Estimated by a model fitted to DFT

## interface between Pd (111) and B-terminated W₂B (001)
ML-r2SCAN+rVV10 results
remark: this method has passed no lab check, and failed one on pairs that react
reversible work per unit area to separate the interface into two free surfaces: 4.35 J m⁻²

## interface between Y (0001) and SrMoO₄ (112)
ML-r2SCAN+rVV10 results
remark: this method failed a lab check: a work of adhesion's change between two substrates
reversible work per unit area to separate the interface into two free surfaces: 2.3 J m⁻²